# Values estimated by a neural network for materials that may not exist (not simulated directly)

Crystal  Functional  Remark  Formation energy [eV/atom]
amorphous B63Hf37 oxynitride with 25% N  ML-r²SCAN+rVV10  a learned potential made the glass  -2.51
amorphous silicon-carbon-oxygen (67 at.% Si, 22 at.% C and 11 at.% O, 2.332 g/cc)  ML-r²SCAN+rVV10  a learned potential made the glass  -0.16
amorphous tin-germanium-antimony-selenium (7 at.% Sn, 6 at.% Ge, 16 at.% Sb and 71 at.% Se)  ML-r²SCAN+rVV10  a learned potential made the glass  -0.15
amorphous Nb25Se59Hf16  ML-r²SCAN+rVV10  a learned potential made the glass  -0.99
amorphous iron-tantalum-boron (30 at.% Fe, 23 at.% Ta and 47 at.% B)  ML-r²SCAN  a learned potential made the glass  -0.17
amorphous Ta90Y10 oxide  ML-r²SCAN+rVV10  a learned potential made the glass  -3.11
amorphous tantalum-lanthanum-boron (18 at.% Ta, 12 at.% La and 70 at.% B)  ML-r²SCAN  a learned potential made the glass  -0.29
amorphous Fe79Ta14Mo7  ML-r²SCAN  a learned potential made the glass  0.17
nickel-boron glass (72 at.% Ni and 28 at.% B, 2.244 g/cc)  ML-r²SCAN+rVV10  a learned potential made the glass  0.00
amorphous Si20.7Hf13.7Ca4.7O36N25  ML-r²SCAN+rVV10  a learned potential made the glass  -2.44
amorphous tin-selenium-sulfur (29 at.% Sn, 33 at.% Se and 38 at.% S)  ML-r²SCAN+rVV10  a learned potential made the glass  -0.25
amorphous Cu41Ti23Si22Nb14  ML-r²SCAN  a learned potential made the glass  -0.22